Surrogate-model predictions

Pm-3m CoAl(100) on P63/mmc AuSn(10-11) was studied in estimated r2SCAN+rVV10, where its work of separation equals 3.82 J/m².
Within estimated r2SCAN+rVV10, I4/m Hf5Te4(100) on Pnma La2TiO5(001) (remark: this method failed a lab check: work of separation) is found to have a work of separation of 1.73 J/m².
Within estimated r2SCAN+rVV10, Cu$_{15}$Si$_4$ (110) on an iridium (110) substrate is found to have a work of separation of 4.69 J/m².
Within estimated r2SCAN+rVV10, Co$_2$FeAl (100) on a strontium oxide (100) substrate (remark: this method failed a lab check: work of separation) is found to have a work of separation of 0.71 J/m².